Machine-learning estimates for known or invented materials (not calculations)

Formula; Symmetry; System; Method; Remark; Result
Sr2AlO3Br; P21/c; -; ML-r2SCAN meta-GGA; -; incompressibility 60 GPa
K5PPo; P4/mmm, tetragonal; -; ML-r2SCAN+rVV10; -; average electron effective mass 0.205 mₑ
Fd-3m Ti2C(111) on P-3m1 MgO2H2(0001); -; -; ML-r2SCAN+rVV10 with HSE06 band edges; this method failed a lab check; electron barrier height 1.78 eV
tantalum triselenide (TaSe3); Cmcm, orthorhombic; -; ML-rev-vdW-DF2; -; ΔHf -0.63 eV atom⁻¹
hexagonal SrPd5(10-10)/wolframite-type ZnWO4(110) interface; -; -; ML-r2SCAN+rVV10 with HSE06 band edges; this method failed a lab check; electron barrier height 0.45 eV
SrPt2AlSn (0 0 1); P4/nmm, tetragonal; -; ML-r2SCAN meta-GGA; -; work function 2.64 eV
Bi(0001)/Bi2O3(−101) (bismite type) interface; -; -; ML-r2SCAN+rVV10 with HSE06 band edges; -; electron barrier height 1.67 eV
pyrochlore-type La2Zr2O7(110) deposited on γ-Mg2GeO4(110); -; -; ML-r2SCAN+rVV10 with HSE06 band edges; -; VBO (La2Zr2O7 − Mg2GeO4) 0.94 eV
Ba2Fe2Sn4O13; P1, triclinic; -; ML-r2SCAN+U and HSE06; -; electronic part of the relative permittivity (εel) 3.76
amorphous BTaO4 on GaN; -; -; ML-r2SCAN with hybrid band edges; "a learned potential made the glass; this method failed a lab check"; CBO (BTaO4 − GaN) 1.72 eV
MgGaF5; C2/c, monoclinic; interstitial F, in the growth that favours it most; ML-r2SCAN with HSE06 band edges; further charges may be stable; ΔHf (EF = E_VBM + Eg/2) 1.25 eV
Ba3Mn2Ta2O12; P-1, triclinic; -; ML-HSE06 hybrid DFT; -; ΔHf -2.68 eV atom⁻¹
Sr3ZnGe3 (1 0 -1); C2/m, monoclinic; -; ML-r2SCAN meta-GGA; -; surface energy 0.66 J/m²
Ba2HfO4; I4/mmm, tetragonal; Th incorporated on the Ba sublattice; ML-DD-RSH-CAM; further charges may be stable; (0/−) thermodynamic transition level above the valence band edge 5.92 eV
ordered In0.125Al0.875Sb (3 3 1); F-43m, cubic; from the bulk band edges; ML-r2SCAN meta-GGA; -; ionisation energy 4.97 eV
Mg2AgB3; R-3m; (10-11) surface; ML-r2SCAN meta-GGA; -; surface energy 1.34 J/m²